Estimated by a model fitted to DFT

{"compound": "B4 zinc monoxide", "system": "zirconium–aluminum complex (Zr_{Zn}–Al_{Zn})", "method": "estimated HSE", "E_b for neutral defects (> 0 is attractive) [eV]": -0.87}
{"compound": "β-Ga2O3", "space_group": "C2/m", "system": "K on Ga's site next to Nb on Ga's site", "method": "estimated HSE", "E_b for (K_{Ga}–Nb_{Ga})^{••} formed from K_{Ga}^{×} + Nb_{Ga}^{••} (> 0 is attractive) [eV]": 0.61}
{"compound": "tetragonal rutile tin(IV) oxide", "system": "nitrogen–hafnium complex (N_{O}–Hf_{Sn})", "method": "surrogate HSE", "E_b for neutral defects (> 0 is attractive) [eV]": -0.2}
{"compound": "zinc-blende gallium monophosphide", "space_group": "F-43m, cubic", "system": "vacancy–strontium complex (V_{P}–Sr_{Ga})", "method": "ML-HSE", "E_b for Fermi level in the middle of the gap (> 0 is attractive) [eV]": 1.78}